ZnMnSe₂ (I4̄2d), selenium on the manganese site, under the most favorable growth conditions for the defect
functional: ML-r2SCAN with HSE06 band edges
remark: further charges may be stable
formation energy with Fermi level in mid gap: 1.70 eV

Ca₆Sn₂O (Fm3̄m), oxygen interstitial
functional: an ML model of the study of a defect (r2SCAN, against HSE06's band edges)
remark: further charges may be stable
defect's formation energy in mid-gap, under the growth that favours it: 0.76 eV